Estimates, from a fitted model

# ML-estimated volume modulus [gigapascals]; ML-estimated thermal conductivity [W/m·K]; ML-estimated melting point [kelvin]; ML-estimated Debye temperature [kelvins]; ML-estimated heat of formation [eV/atom]
YbScInNiAu₄: 120 21 1300 190 -0.63
Zr₀.₇Ti₀.₃C: 220 31 3400 750 -1.0
PrO₁₂: 19 1.4 460 240 -0.48
Cu3In: 120 120 1200 270 -0.06
Mg2Si2PbO8: 110 2.6 1500 510 -2.6
Cs₂EuS₂: 22 1.1 1300 160 -1.7
ScAs₂O₆: 90 9 1400 510 -2.2
Cd2Ge: 59 12 710 230 0.01
Ni₃Co₁₅Ge₄: 190 17 1300 400 -0.14
Ba₀.₆La₀.₄MnO₂.₈₃₃: 140 9 1900 450 -2.8
LaO₂: 150 6.0 2500 410 -3.3
Co₀.₂₅₈Ni₀.₆₀₂Te: 64 12 1100 230 -0.24
Ni₁₆.₄Pd₀.₀₂Si₄: 210 25 1500 420 -0.36
SiPSe: 21 5.2 970 230 -0.44
Cs(BaP)₂: 25 0.9 1300 160 -1.0
Mg₀.₁₆Nb₀.₈₄PbO₃: 100 1.2 1400 320 -2.3
NdMn₁.₆Co₀.₄Si₂: 110 7.2 1700 420 -0.62
Cd₂Ru: 110 26 1200 240 0.09
IrBi₂Te₄: 38 1.2 980 150 -0.20
RbPH₂N₄: 29 1.7 700 320 -0.38
iron trihydride: 110 17 790 730 0.08
Rb₂₄Ge₁₃₆: 53 7.3 800 260 -0.09
chromium dinitride: 330 56 1900 1000 -0.38
CoPb₂: 76 16 800 180 0.16
Cs₆Zn₈O₁₁: 60 1.6 1300 260 -1.7
TaZn₂: 170 21 1600 360 -0.15
SnMoO4: 200 7.5 1600 530 -1.9
EuFeGe3: 73 9 1200 280 -0.46
LaMn2: 55 3.4 1200 220 -0.03
TiOs₂: 300 14 2600 360 -0.28
LaTc4P12: 170 7.5 1800 580 -0.64
NaAlGe₂N₄: 160 13 1700 650 -0.70